compound, space group, method, result
KCrSeS, R3m, ML-r2SCAN, effective mass of a hole (m*h) 2.65 mₑ
Sm4Zr3O12, P-1, "an ML model of a calculation of effective masses (r2SCAN on HSE06's structure, without spin-orbit coupling)", ⟨mh*⟩ 6.0 mₑ